| compound | space group | system | theory | remark | result |
|---|---|---|---|---|---|
| In0.0625Al0.9375As0.0625P0.9375/AlAs on AlAs0.4375P0.5625(001) | - | - | ML-HSE06+SOC | this method failed a lab check | ΔE_c (AlAs relative to In0.0625Al0.9375As0.0625P0.9375) 0.19 eV |
| Pbcn MgTe2O5(110) on Fm-3m Ir(111), fit 2 | - | - | ML-r2SCAN+rVV10 | this method failed a lab check | work of interfacial separation 1.37 J/m2 |
| C12H19BO3 | P-1 | - | ML-HSE06 | - | estimated energy band gap 4.86 eV |
| Nd2O5Re | I4/m, no. 87 | - | ML-r2SCAN | - | modulus of elasticity in shear 69 GPa |
| amorphous Si61La27Al12 oxide | - | - | ML-r2SCAN | a learned potential made the glass | estimated bandgap with tail states 4.48 eV |
| β-Ga2O3/β-(AlxIn1−x)2O3 (x = 0.75) heterojunction (substrate: β-Al0.25In0.25Ga1.5O3(010)) | - | - | an ML model of a dielectric-dependent hybrid+SOC | this method failed a lab check | ΔE_v (β-Ga2O3 relative to β-Al1.5In0.5O3) 0.26 eV |
| MgScZn | P6_3/mmc, no. 194 | - | ML-r2SCAN | - | modulus of elasticity in shear 39.8 GPa |
| amorphous Y-Ta alloy (16 at.% Ta, balance Y) | - | - | ML-r2SCAN | a learned potential made the glass | volumetric mass density 5.77 g/cm3 |
| Ga2MgSe4 | I-4, no. 82 | neutral V_Se defect, Se-rich | ML-r2SCAN | - | E_form 2.91 eV |
| interface between a-Ta0.6Y0.4O2.1 and GaAs | - | - | ML-r2SCAN with hybrid band edges | a learned potential made the glass; this method failed a lab check | ΔE_c (barrier for electrons) 1.55 eV |
| amorphous zinc tungsten silicon germanium oxide (Zn0.64W0.16Si0.14Ge0.06O1.52) | - | - | ML-r2SCAN+rVV10 | a learned potential made the glass | E 72 GPa |
| CaIr4Y | F-43m, no. 216 | (Y_Ca + Ca_Y) defect complex, charge: 0 | ML-r2SCAN | - | close anti-site pair energy -0.02 eV |